* intermetallic Mo4RhIr3 (space group Pmmm): ML-r2SCAN mean atomic volume 14.6 Å^3/atom
* intermetallic V12Rh3Ir (space group Pmmm): ML-r2SCAN mean atomic volume 13.3 Å^3/atom